A fitted model's guesses for materials that may not exist (not simulated directly):

compound	symmetry	functional	mean LO phonon frequency ω_LO [meV]
WSO₆	R3̄, no. 148	ML-r2SCAN meta-GGA	84
Sr₁₀Zn₅Bi₂P₈	Pmn2₁, no. 31	ML-r2SCAN+rVV10 and r2SCAN	28
LiTlHVO₃	Cc, no. 9	ML-r2SCAN+rVV10 and r2SCAN	35
SiBiSe	Pnna, no. 52	ML-r2SCAN+rVV10 and r2SCAN	21
LaSmFe8P24	P21/m	ML-r2SCAN meta-GGA	37
PbSnO₄	I4₁/a, no. 88	ML-r2SCAN meta-GGA	50
lanthanum copper oxysulfide (LaCuOS)	P2₁/c, no. 14	ML-r2SCAN+rVV10 and r2SCAN	41
Ba₂SrBN₂F₄	P1, no. 1	ML-r2SCAN meta-GGA	39
Hg₂TeSe₅	Cm, no. 8	ML-r2SCAN+rVV10 and r2SCAN	12
CdAg₂SnTe₅Se	Pc, no. 7	ML-r2SCAN+rVV10 and r2SCAN	15
Ac₆ZrSn₂Se₁₅	R3̄m, no. 166	ML-r2SCAN+rVV10 and r2SCAN	20
Zn₃Cd₄Po₄Te₂S	Imm2, no. 44	ML-r2SCAN+rVV10 and r2SCAN	20
MgB₂O₃S	P1, no. 1	ML-r2SCAN meta-GGA	81
Mg5V3O12F	P63/m	ML-r2SCAN meta-GGA	74
lanthanum fluoroselenide (LaSeF)	P6₃/mmc, no. 194	ML-r2SCAN meta-GGA	33
Na₄WO₂N₂	P1̄, no. 2	ML-r2SCAN meta-GGA	50